Machine-learning estimates, not calculations

ML-HSE06 run on ZrSiO4 (I41/amd), C_Zr-P_Si pair (remark: shallow levels aren't counted) finished: ε(-4/-5) referenced to the valence band edge = 6.41 eV
ML-HSE06 run on HfSiO4 (I41/amd), Mg_Si-Zn_Hf complex (remark: shallow levels aren't counted) finished: ε(-3/-4) − E_V = 2.91 eV
estimated HSE06 run on θ-Al2O3, Cl replacing an O atom paired with substitutional Te on the O sublattice (remark: shallow levels aren't counted) finished: +4/+3 level relative to the VBM = 0.07 eV
surrogate HSE06 run on quartz-type GeO2, Ti on Ge's site next to interstitial Mn (remark: shallow levels aren't counted) finished: +1/0 level relative to the VBM = 4.3 eV
ML-predicted HSE06 run on 4H-SiC, Ba on C's site next to interstitial Na (remark: shallow levels aren't counted) finished: 0/-1 level relative to the VBM = 1.92 eV
surrogate HSE06 run on β-Ga2O3 (C2/m), Ge on Ga's site next to interstitial Cu (remark: shallow levels aren't counted) finished: +2/0 ionization level above the VBM = 3.64 eV
ML-predicted HSE06 run on orthorhombic Si2N2O, complex of Mg in place of one Si atom and N substituting for O (remark: shallow levels aren't counted) finished: energy of the +2/+1 transition above the valence band top = 1 eV
estimated HSE06 run on B1 MgO, V_Mg vacancy beside substitutional Cd on the Mg sublattice (remark: shallow levels aren't counted) finished: ε(0/-1) above the valence band maximum = 1.27 eV
ML-HSE06 run on A-type La2O3, K-on-La substitution paired with the Sn_La substitutional defect at nearest-neighbour distance (remark: shallow levels aren't counted) finished: thermodynamic charge transition level (-3/-5) from the valence band = 5.13 eV
ML-predicted HSE06 run on bixbyite Sc2O3, nearest-neighbor pair of a Na_i interstitial and a C_Sc substitution (remark: shallow levels aren't counted) finished: -2/-3 thermodynamic level (from VBM) = 5.05 eV
ML-estimated HSE06 run on α-quartz SiO2, Be_Si-Lu_Si pair (remark: shallow levels aren't counted) finished: position of the -1/-2 level above the VBM = 3.76 eV
ML-HSE06 run on 2H-MoS2 (P63/mmc), magnesium substituting for molybdenum paired with antimony on the molybdenum site (remark: shallow levels aren't counted) finished: ε(0/-1) − E_V = 0.1 eV
estimated HSE06 run on silicon, interstitial C next to interstitial Fe (remark: shallow levels aren't counted) finished: transition level above valence band (+1/0) = 0.33 eV
ML-estimated HSE06 run on anatase TiO2, Fe on Ti's site next to interstitial N (remark: shallow levels aren't counted) finished: ε(+1/-1) above the valence band maximum = 2.38 eV
ML-estimated HSE06 run on monoclinic HfO2, nearest-neighbor pair of Cd replacing a Hf atom and an Ag_Hf substitution (remark: shallow levels aren't counted) finished: -3/-4 charge-state transition energy above the VBM = 2.32 eV
ML-estimated HSE06 run on wurtzite GaN (P63mc), nearest-neighbor pair of substitutional tungsten on the gallium sublattice and fluorine in place of one nitrogen atom (remark: shallow levels aren't counted) finished: transition level above valence band (+2/+1) = 1.97 eV
surrogate HSE06 run on β-Si3N4 (P63/m), Be on Si's site next to Zr on Si's site (remark: shallow levels aren't counted) finished: E(0/-1) − E_VBM = 0.87 eV
ML-predicted HSE06 run on wurtzite AlN (P63mc), first-neighbour pair formed by the Hf-on-Al substitution and interstitial Ni (remark: shallow levels aren't counted) finished: ε(+1/0) above the valence band maximum = 4.54 eV
ML-HSE06 run on zinc-blende InP, complex of O substituting for P and a Cr_i interstitial (remark: shallow levels aren't counted) finished: +2/+1 level, VBM-referenced = 0.47 eV
estimated HSE06 run on cubic BN, Y_B-V_B pair (remark: shallow levels aren't counted) finished: +1/0 ionization level above the VBM = 1.07 eV
ML-predicted HSE06 run on diamond-cubic Ge (Fd-3m), P_Ge-C_i pair (remark: shallow levels aren't counted) finished: ε(+1/0) above the valence band maximum = 0.35 eV
ML-predicted HSE06 run on HfZrO4 (Pc), Re_Zr-Sc_Hf pair, an ordered alloy (remark: shallow levels aren't counted) finished: E(+2/+1) − E_VBM = 2.61 eV
estimated HSE06 run on CaF2 (Fm-3m), Mg_Ca substitutional defect with one Ge atom in place of a host Ca atom as its nearest neighbour (remark: shallow levels aren't counted) finished: ε(0/-2) referenced to the valence band edge = 7.66 eV
estimated HSE06 run on wurtzite ZnO, Cd on Zn's site next to Li on Zn's site (remark: shallow levels aren't counted) finished: transition level above valence band (0/-1) = 0.9 eV
ML-predicted HSE06 run on SiGe, ordered as zinc blende (the real alloy is random), B on Ge's site next to interstitial Fe (remark: shallow levels aren't counted) finished: thermodynamic 0/-1 level above the valence band = 0.92 eV
surrogate HSE06 run on bixbyite In2O3, complex of the Ca_In substitutional defect and one N atom in place of a host O atom at nearest-neighbour separation (remark: shallow levels aren't counted) finished: transition level above valence band (+4/+3) = 0.89 eV
ML-predicted HSE06 run on tungstenite (WS2) (P63/mmc), complex of the Sr_W substitutional defect and Li at a site normally held by W at nearest-neighbour separation (remark: shallow levels aren't counted) finished: position of the -2/-3 level above the VBM = 1.34 eV
ML-HSE06 run on α-BeO, In_Be substitutional defect and one Ta atom in place of a host Be atom on neighbouring sites (remark: shallow levels aren't counted) finished: 0/-1 thermodynamic level (from VBM) = 7.56 eV
ML-estimated HSE06 run on alpha-SnO (P4/nmm), complex of an interstitial Fe atom and the Fe interstitial at nearest-neighbour separation (remark: shallow levels aren't counted) finished: energy of the +2/+1 transition above the valence band top = 0.59 eV
ML-predicted HSE06 run on monoclinic ZrO2, nearest-neighbor pair of a F_i interstitial and substitutional Na on the Zr sublattice (remark: shallow levels aren't counted) finished: (-1/-2) level measured from the valence band maximum = 1.26 eV
ML-estimated HSE06 run on bulk 2H-WSe2, nearest-neighbor pair of N replacing a Se atom and Ba substituting for W (remark: shallow levels aren't counted) finished: position of the 0/-1 level above the VBM = 0.5 eV
ML-predicted HSE06 run on zinc-blende CdTe, Mg on Cd's site next to interstitial C (remark: shallow levels aren't counted) finished: energy of the +2/0 transition above the valence band top = 0.46 eV